Q: What does ML-r2SCAN with HSE06 band edges give for a film of Ti2Ga on 3C-SiC(100) (remark: this method failed a lab check)?
A: The n-type barrier height is 0.2 eV.

Task: estimate the ML-DFT-HSE06 result for NbIr3Ba2O12 in P1.
Answer: estimated band-gap energy 0.8 eV

Task: estimate the ML-r2SCAN+rVV10 with HSE06 band edges result for a Fe3Si(111) contact to BiOF(001) (remark: this method failed a lab check).
Answer: n-type barrier height 0.4 eV

Q: What does ML-r2SCAN+rVV10 give for the InY2P(10-14) surface in R-3m?
A: The surface energy σ is 0.9 J/m².

Q: What does ML-DFT-r2SCAN give for Mn10Ge3Si3 in P-62m?
A: The incompressibility is 123 GPa.

Task: estimate the ML-DD-r2SCANH with spin-orbit coupling result for Ti2Tb2LiO8 in Fd-3m (remark: 4f levels left out).
Answer: estimated band-gap energy 2.2 eV

Q: What does an ML model of a dielectric-dependent hybrid + spin-orbit coupling give for the LaScO3–LaGa0.25Sc0.75O3 heterointerface, coherently strained to (001)-oriented LaScO3 (remark: this method failed a lab check)?
A: The conduction-band edge of LaGa0.25Sc0.75O3 above that of LaScO3 is 0.2 eV.

Task: estimate the ML-DFT-r2SCAN result for the ZrMgSc(001) surface in P4/nmm.
Answer: work function Φ 3.3 eV

Q: What does ML-DFT-r2SCAN give for amorphous Al68Y19Si13 oxide (remark: a learned potential made the glass)?
A: The formation energy per atom is -3.2 eV atom⁻¹.

Q: What does ML-DFT-r2SCAN give for Ga2CoLi in Fm-3m?
A: The free-carrier plasma frequency is 5.5 eV.

Task: estimate the ML-HSE06 + spin-orbit coupling result for the In0.625Ga0.375As0.25P0.75–GaAs0.5Sb0.5 heterointerface, coherently strained to (001)-oriented Si (remark: this method failed a lab check).
Answer: valence-band edge of In0.625Ga0.375As0.25P0.75 above that of GaAs0.5Sb0.5 -0.8 eV

Q: What does an ML model of a dielectric-dependent hybrid + spin-orbit coupling give for the CaHfO3–Ba0.5Sr0.5TiO3 heterointerface, coherently strained to (001)-oriented Ba0.5Sr0.5Zr0.5Ti0.5O3 (remark: this method failed a lab check)?
A: The conduction-band edge of Ba0.5Sr0.5TiO3 above that of CaHfO3 is -2.7 eV.

Q: What does ML-DFT-r2SCAN give for TiCe3N4 in R-3m?
A: The free-carrier plasma frequency is 2.7 eV.

Q: What does ML-r2SCAN, quasi-harmonic to first order give for La6NbTlW3S4O21 in P21/c?
A: The r²SCAN orientation-averaged coefficient of linear thermal expansion at 300 K is 9 ×10⁻⁶ K⁻¹.

Q: What does ML-DFT-r2SCAN give for the (01-11) surface of ZrNb8C3 in P-3m1?
A: The work function Φ is 4.0 eV.

Q: What does ML-r2SCAN+U and HSE06 give for Sr2VO(PO4)2 in Cc?
A: The ε∞ is 3.2.

Q: What does ML-r2SCAN on a learned potential's paths give for Au diffusing interstitially in Al5AuV6 in Immm (path: the easiest)?
A: The migration barrier Em is 0.5 eV.

Q: What does ML-DFT-r2SCAN give for RuCaSrH6 in F-43m?
A: The E_f is -0.7 eV atom⁻¹.

Q: What does ML-r2SCAN+D3 give for a-Ge0.31As0.11Te0.58 (remark: a learned potential made the glass)?
A: The estimated band gap excluding tail states is 0.9 eV.

Task: estimate the ML-DFT-r2SCAN result for PdSr4O6 in R-3c.
Answer: E_f -2.4 eV atom⁻¹

Task: estimate the ML-DFT-r2SCAN result for the (20-23) surface of La3MnAlS7 in P-62c (from the bulk band edges).
Answer: ionisation energy 5.2 eV

Q: What does ML-r2SCAN with HSE06 band edges give for a film of Ti2Pd on Si(111), with segregated Be (remark: this method failed a lab check)?
A: The n-type barrier height is 0.4 eV.

Q: What does ML-DFT-HSE06 give for N incorporated on the O sublattice (N_{O}) in V4Ca5B3As3O27 in P21/c (remark: further charges may be stable)?
A: The (0/−1) defect level above the top of the valence band is 2.2 eV.

Q: What does an ML model of a dielectric-dependent hybrid + spin-orbit coupling give for the Ba0.5Pb0.5TiO3–AgTaO3 heterointerface, coherently strained to (001)-oriented Ba0.5Pb0.5Zr0.5Ge0.5O3 (remark: this method failed a lab check)?
A: The conduction-band edge of AgTaO3 above that of Ba0.5Pb0.5TiO3 is 0.4 eV.